Task: estimate the ML-r2SCAN+rVV10 with HSE06 band edges result for single-layer bismuth oxybromide in contact with zirconium ditelluride (remark: this method failed a lab check).
Answer: electron Schottky barrier 0.13 eV

Q: What does ML-r2SCAN meta-GGA give for crystalline hafnium carbide/amorphous hafnium silicate (remark: a learned potential made the glass; this method failed a lab check)?
A: The effective gate work function φm,eff is 4.71 eV.

Q: What does ML-r2SCAN meta-GGA give for the tetragonal Si2CS(001) surface in P-421m, #113?
A: The ionisation energy is 5.39 eV.

Q: What does ML-r2SCAN+rVV10 give for amorphous La48Zn33Si19 oxynitride with 50% N (remark: a learned potential made the glass)?
A: The Young's modulus is 88 GPa.

Task: estimate the ML-r2SCAN+rVV10 with HSE06 band edges result for single-layer tungsten disulfide in contact with molybdenum(111) (remark: this method failed a lab check).
Answer: electron Schottky barrier 0.67 eV

Q: What does ML-r2SCAN meta-GGA give for the orthorhombic Ta16Mn15In26Te2(010) surface in Pna21, #33?
A: The workfunction is 4.24 eV.

Task: estimate the ML-r2SCAN+rVV10 result for P4WS12 in P4/ncc.
Answer: formation energy per atom -0.25 eV atom⁻¹

Q: What does ML-r2SCAN with HSE06 band edges give for Si vacancy in Y4Si2O7Se3 in I41/amd (in the growth that favours it most) (remark: further charges may be stable)?
A: The formation energy for EF in the middle of the band gap is 3.20 eV.